Neither calculated nor measured, every value below is a machine-learned model's estimate of what the named method would find. Some random noise has been added.

Result for a layer of Ru(0001) on a substrate of β-silicon nitride-structured Si$_3$N$_4$(10$\bar{1}$0) with fluorine at a coverage of 0.21 ML sandwiched between them (remark: this method failed its lab check), ML-r2SCAN+rVV10 level, relaxed work of separation (impurity left on the energetically preferred surface): about 0.20 J/m^2.
Property: segregation energy per atom (most stable interface position minus a position inside the semiconductor); system: the Au_i defect at the interface that Ge(001) forms with TiSi$_2$ (remark: an idealized interface); ML-DFT-r2SCAN value: about -3.25 eV.
The ML-DFT-HSE06 value of the binding energy (positive if they attract) (between neutral defects) for Pt on Ge's site next to interstitial Na in zinc-blende SiGe (F-43m, an ordered alloy) is 1.3 eV.
The ML-DFT-r2SCAN prediction for the interfacial dopant segregation energy of the phosphorus-on-Si substitution placed at the Hf$_3$Si$_2$-on-Si(111) interface (remark: an idealized interface) is -0.9 eV.
Note on the Sn(100)-on-B-terminated ZrB$_2$(0001) interface carrying carbon at a coverage of 1.17 ML (remark: this method has passed no lab check, and failed one on pairs that react): relaxed work of adhesion with ML-r2SCAN+rVV10 is about 1.2 J/m^2.
Method: ML-DFT-HSE06; property: binding energy (positive if they attract) (between neutral defects); structure: a chlorine interstitial defect neighboring a copper interstitial defect in wurtzite zinc monoxide (P6₃mc); value: 2.85 eV.
As for Cu(111) on MoO$_2$($\bar{1}$01) with 4.9 atoms of zirconium per square nanometre between them (remark: this method has passed no lab check, and failed one on pairs that react), the separation energy per unit area (after relaxation, impurity kept on the side that minimizes the energy) with ML-r2SCAN+rVV10 comes out at 1.8 J/m^2.
Modelling Ge on Ca's site next to interstitial Hf in CaF2 (Fm-3m) with ML-DFT-HSE06, one finds that the binding energy (positive if bound) for neutral defects is 2.29 eV.
At the ML-DFT-r2SCAN level, the relaxed work of separation for an interface holding a sheet density of 3.8e14 nitrogen atoms per cm² between CuAu(101) and Ta$_2$C(01$\bar{1}$1) (remark: not checked against measurements) is about 1.59 J/m^2.
Going by ML-DFT-r2SCAN, the segregation energy (best interface site versus semiconductor bulk, negative values favour pile-up) for interstitial oxygen at the buried interface of Bi-covered Si(111) (remark: an idealized interface) should be about -0.95 eV.
Question: For an interface between Ti$_5$Ge$_3$ (Mn5Si3 type) and SiGe(110) containing vanadium at an interstitial site (remark: an idealized interface), what is the interface segregation energy (referenced to the dopant inside the semiconductor, negative if the best interface site attracts it) in ML-DFT-r2SCAN? Answer: -1.8 eV.
